These calculated values have been blurred a little, so none is exact

At the approximate hybrid DFT (HSE06) level, a pair made of scandium replacing silicon and interstitial fluorine (Sc_Si–F_i) in 4H-silicon carbide shows a (0/2-) defect level above the top of the valence band of 1.76 eV.
At the approximate hybrid DFT (HSE06) level, a pair made of scandium replacing hafnium and titanium replacing hafnium (Sc_Hf–Ti_Hf) in polar orthorhombic hafnia in #29 (remark: some electrons of Sc_Hf–Ti_Hf(-6) may be the host's own; Sc_Hf–Ti_Hf(-6) may not be converged) shows a complex binding energy (Sc_Hf′ + Ti_Hf′′ + 3 e⁻ ⇌ (Sc_Hf-Ti_Hf)′′′′′′, energy cost of separating the pair) of -0.18 eV.